Machine-learning estimates (not calculations)

Calculations on amorphous SiMgOxNy (Si:Mg = 88:12, O:N = 93:7) with ML-r²SCAN (remark: a learned potential made the glass) yield an estimated band gap including tail states of 4.17 eV. Calculations on Al2 S5 Sn2 (P-6m2, No. 187) with ML-r²SCAN yield a κ_L (avg., isotopically pure, 300 K, r2SCAN-BTE) of 2.97 W/m-K.